Surrogate-model predictions for possibly hypothetical materials

| Compound | Space group | Functional | Result |
|---|---|---|---|
| monoclinic ZnRu6Si5 | Cm | ML-r²SCAN | interband ε2 (1.5 eV) 8 |
| orthorhombic AlYbSb | Pnma | ML-r²SCAN | elastic constant (C33) 92 GPa |